Rb3Au3Sb2 (R-3m) / ML-r2SCAN and r2SCAN+rVV10 / total (electronic + ionic) dielectric constant: 12.9
YAuO₃ (P6₃cm) / ML-r2SCANh / total (electronic + ionic) dielectric constant: 11.1
Ba₂MgUO₆ (P2₁/c) / ML-r2SCAN+U and HSE06 / total (electronic + ionic) dielectric constant: 15.9
Sc11Nb3O24 (P1) / ML-r2SCAN / total (electronic + ionic) dielectric constant: 29.8
C₁₂H₂₂N₄O₁₀ (P3̄1c) / ML-r2SCAN and r2SCAN+rVV10 / total (electronic + ionic) dielectric constant: 4.11
Zn₂CuNi₂PbF₁₂ (Ima2) / ML-r2SCAN+U and HSE06 / total (electronic + ionic) dielectric constant: 11.1
K₅MnZrNbO₅F₆ (P4) / ML-r2SCAN+U and HSE06 / total (electronic + ionic) dielectric constant: 30.7
Ba₅La₂Ta₂Zn₃B₆O₂₅ (Cc) / ML-PBE0 / total (electronic + ionic) dielectric constant: 16.8
Sr₃Sb₂Te₂S₄ (R3̄m) / ML-r2SCAN and r2SCAN+rVV10 / total (electronic + ionic) dielectric constant: 44.0
RbTbCdTe₃ (I4/m) / ML-r2SCAN and r2SCAN+rVV10 / total (electronic + ionic) dielectric constant: 12.4
AlHfBO₅ (P2₁/c) / ML-r2SCAN0 / total (electronic + ionic) dielectric constant: 10.6
AgNiO2 (Pna21) / ML-r2SCAN / total (electronic + ionic) dielectric constant: 15.2
Na₂SnIr₂S₆ (C2/m) / ML-r2SCAN / total (electronic + ionic) dielectric constant: 12.1
KNa₂Ni₂O₄ (P2₁/c) / ML-r2SCAN+U, with HSE06's ε∞ / total (electronic + ionic) dielectric constant: 8.4
ScNbRh2Bi2 (Pmn21) / ML-r2SCAN / total (electronic + ionic) dielectric constant: 27.4
Au2InAsSe4 (Fdd2) / ML-r2SCAN and r2SCAN+rVV10 / total (electronic + ionic) dielectric constant: 13.2
SrCdSiSe4 (I-4) / ML-r2SCAN / total (electronic + ionic) dielectric constant: 12.6
K2MgSiS4 (Fddd) / ML-r2SCAN and r2SCAN+rVV10 / total (electronic + ionic) dielectric constant: 7.3
Na₃Ga₆AsS₁₂ (P3̄) / ML-r2SCAN and r2SCAN+rVV10 / total (electronic + ionic) dielectric constant: 11.9
Rb3(NH3)4F3 (I-43d) / ML-r2SCAN / total (electronic + ionic) dielectric constant: 5.99
BaMn(PO4)2 (C2/m) / ML-r2SCAN+U+rVV10 and HSE06 / total (electronic + ionic) dielectric constant: 11.2
AsAlO₃ (R3m) / ML-r2SCAN / total (electronic + ionic) dielectric constant: 8.2
In4SnSe8 (R3m) / ML-HSEsol / total (electronic + ionic) dielectric constant: 14.5
Cs₂NiCl₄ (P4/mmm) / ML-r2SCAN and r2SCAN+rVV10 / total (electronic + ionic) dielectric constant: 5.00